Surrogate-model predictions

## Cu(100) [Fm-3m]/Tb2O2Te(103) [I4/mmm] stack
ML-predicted r2SCAN+rVV10 results
remark: this method failed a lab check: work of separation
W_sep: 1.46 J m⁻²

## Ba2MgWO6(100) [Fm-3m]/BaMoO4(001) [I41/a] stack
ML-predicted r2SCAN+rVV10 results
W_sep: 1.09 J m⁻²

## GaAs(111)B [F-43m]/AgCuS(001) [Cmcm] stack
ML-predicted r2SCAN+rVV10 results
W_sep: 1.93 J m⁻²

## MoO2(101) [P42/mnm]/CaGeN2(100) [I-42d] stack
ML-predicted r2SCAN+rVV10 results
remark: this method failed a lab check: work of separation
W_sep: 2.48 J m⁻²

## PtIn2(111) [Fm-3m]/NdB6(111) [Pm-3m] stack
ML-predicted r2SCAN+rVV10 results
W_sep: 1.14 J m⁻²

## ScB12(111) [Fm-3m]/PbI2(0001) [P63mc] [4H polytype] stack
ML-predicted r2SCAN+rVV10 results
remark: this method failed a lab check: work of separation
W_sep: 0.3 J m⁻²

## P63/mmc Hf(10-11) on R-3m Sb(0001)
ML-predicted r2SCAN+rVV10 results
W_sep: 2.05 J m⁻²

## Ge(110) [Fd-3m]/NaN3(11-20) [R-3m] stack
ML-predicted r2SCAN+rVV10 results
W_sep: 0.48 J m⁻²

## CuSe2(001) [Pnnm]/C(100) [Fd-3m] stack
ML-predicted r2SCAN+rVV10 results
remark: this method failed a lab check: work of separation
W_sep: 1.52 J m⁻²

## V2C(010) [Pbcn]/GaPO4(10-12) [P3121] stack
ML-predicted r2SCAN+rVV10 results
remark: this method failed a lab check: work of separation
W_sep: 2.97 J m⁻²

## ZrMo2(110) [Fd-3m]/Cu3TaSe4(110) [P-43m] stack
ML-predicted r2SCAN+rVV10 results
remark: this method failed a lab check: work of separation
W_sep: 2.82 J m⁻²

## AuSn(10-10) [P63/mmc]/Pt(111) [Fm-3m] stack
ML-predicted r2SCAN+rVV10 results
W_sep: 2.63 J m⁻²

## LiTl(100) [Pm-3m]/Pt2Ge(10-10) [P-62m] stack
ML-predicted r2SCAN+rVV10 results
W_sep: 2.27 J m⁻²

## YPt3(111) [Pm-3m]/SiSe2(100) [Ibam] stack
ML-predicted r2SCAN+rVV10 results
remark: this method failed a lab check: work of separation
W_sep: 0.66 J m⁻²

## MgO(100) [Fm-3m]/SnF4(001) [I4/mmm] stack
ML-predicted r2SCAN+rVV10 results
W_sep: 0.53 J m⁻²

## NbN(100) [Fm-3m]/Gd2BiO2(103) [I4/mmm] stack
ML-predicted r2SCAN+rVV10 results
W_sep: 1.71 J m⁻²

## Pnma Pt3Ge2(001) on P21/m HfTe3(001)
ML-predicted r2SCAN+rVV10 results
W_sep: 0.6 J m⁻²

## AgYTe2(100) [P-421m]/SnTe(100) [Fm-3m] stack
ML-predicted r2SCAN+rVV10 results
W_sep: 0.55 J m⁻²

## Sr(10-11) [P63/mmc]/Y2C3(100) [I-43d] stack
ML-predicted r2SCAN+rVV10 results
W_sep: 1.55 J m⁻²

## P212121 BeO2H2(011) on I4/mmm Bi2O2Se(112)
ML-predicted r2SCAN+rVV10 results
W_sep: 0.43 J m⁻²

## YGe3(010) [Cmcm]/ZrCl2(0001) [R3m] stack
ML-predicted r2SCAN+rVV10 results
remark: this method failed a lab check: work of separation
W_sep: 0.63 J m⁻²

## Ni2Si(001) [Pnma]/ScSi(010) [Cmcm] stack
ML-predicted r2SCAN+rVV10 results
W_sep: 3.47 J m⁻²

## Cu(111) [Fm-3m]/MnO(100) [Fm-3m] stack
ML-predicted r2SCAN+rVV10 results
remark: this method failed a lab check: work of separation
W_sep: 1.31 J m⁻²

## ZrTe3(001) [P21/m]/MgAg(110) [Pm-3m] stack
ML-predicted r2SCAN+rVV10 results
W_sep: 0.87 J m⁻²